All results below come from a machine-learned surrogate that estimates what the named method would give; none is a calculation or measurement. Some random noise has been added.

Applied to the vacancy-centred Sb3V cluster in α-Ge, estimated HSE06 hybrid DFT gives the full dissociation energy (cost of separating the cluster into a vacancy and individual dopants, all neutral) as 4.53 eV.
For the SV complex in α-Ge after capturing an extra Ni atom between lattice sites, the estimated HSE06 hybrid DFT interstitial detachment energy (cost of moving the added interstitial far from the cluster, all species neutral) is about 3.14 eV.
In estimated HSE06 hybrid DFT, the binding energy of the complex (positive means attraction) for neutral defects associated with Mn_Ge–Fᵢ in zinc-blende SiGe (modeled as an ordered alloy) is 1.1 eV.
For the defect in diamond-cubic Ge (Fd-3m, no. 227) made by adding an extra vanadium atom between lattice sites to a vacancy whose nearest neighbours include two Mg (remark: all defects neutral), the interstitial trapping energy at the estimated HSE06 hybrid DFT level of theory is 2.3 eV.
In the case of the Ga-Al pair (Ga_Si–Alᵢ) in zinc blende Si₀.₅Ge₀.₅ (F-43m, an ordered alloy), the pair binding energy (neutral pair from neutral constituents, positive if bound) from estimated HSE06 hybrid DFT is 1.60 eV.
